Values estimated by a neural network for real and hypothetical materials.

ML-r2SCAN meta-GGA run on NbCoCu3Ag5 (P2/m) finished: bulk modulus = 127 GPa
ML-r2SCAN+rVV10 run on melt-quenched amorphous Al0.65Si0.22Ba0.07Zn0.06Ox (remark: a learned potential made the glass) finished: Young's modulus = 107 GPa